At the ML-DFT (r2SCAN) level, Ba<sub>6</sub>Y<sub>2</sub>Zn<sub>3</sub>Sn<sub>12</sub>Pt<sub>11</sub>Au<sub>4</sub> (P4/mmm, no. 123) shows an interband ε<sub>2</sub> at 0.5 eV of 60.

According to ML-r2SCAN+rVV10 shifted to the HSE06 gap, C<sub>12</sub>H<sub>8</sub>As<sub>2</sub>LaN<sub>4</sub> (Pnnm, no. 58) has a real part of the complex refractive index at 589 nm of 2.0.

At the ML-DFT (r2SCAN) level, K3FeO3 (P21/c) shows a mean LO phonon frequency ω<sub>LO</sub> of 42 meV.

According to ML-r2SCAN+rVV10, Ga2RhSe6Br6F3 (P63/mmc) has a largest phonon band gap of 129 cm-1.

According to ML-DFT (r2SCAN), BaAg2Sb3OF17 (P21/m) has an estimated fundamental gap including spin–orbit effects of 2.1 eV.

At the ML-DFT (r2SCAN) level, Hf<sub>3</sub>Nb<sub>3</sub>Al<sub>2</sub> (Pmmm, no. 47) shows a highest plasma frequency ω<sub>p</sub> in any direction of 3.8 eV.

According to ML-DFT (r2SCAN), Ti<sub>4</sub>CuBiC<sub>2</sub> (P6<sub>3</sub>/mmc, no. 194) has an absolute spin polarisation at the Fermi level of 5 %.

According to ML-DFT (r2SCAN), CrRu<sub>4</sub>Al<sub>3</sub> (I4/mmm, no. 139) has an electronic density of states N(E<sub>F</sub>) with SO coupling of 0.59 per eV per atom.